Rough figures, taken from calculations and perturbed at random

{"formula": "Si2N2O", "sg": "Cmc21", "case": "migration of interstitial copper, orthorhombic, charge +1", "xc": "approximate r2SCAN", "kinetic barrier to long-range diffusion (along [0 0 1]) [eV]": 0.33}
{"formula": "SiC", "sg": "P63mc", "case": "potassium migration by the interstitial mechanism, 4H, charge +1", "xc": "approximate HSE06", "remark": "r2SCAN's barrier changed by -0.42 eV from the smaller supercell to the larger, so it may not be converged in the cell's size; At the highest saddle the closed shell isn't the lowest electronic state", "long-range migration barrier (within the (0 0 1) plane) [eV]": 2.1}
{"formula": "AlN", "case": "interstitial Cr atoms with charge +3, wurtzite, unpaired electrons: 3", "xc": "approximate r2SCAN", "migration barrier (within the (0 0 1) plane) [eV]": 2.16}